Surrogate-model predictions

With estimated HSE06, we obtain for a complex of an extra, interstitial Be atom and a N_i interstitial in monoclinic HfO2 (P21/c) a binding energy (positive if they attract) (Be_i(0) + N_i(-3) → Be_i–N_i(-3)) of 0.63 eV.